According to ML-DFT-r2SCAN, strontium chromate [Cmcm, no. 63] has a direction-averaged phonon thermal conductivity of the isotopically pure crystal at room temperature from the Boltzmann transport equation with r2SCAN of 2.7 W/m-K.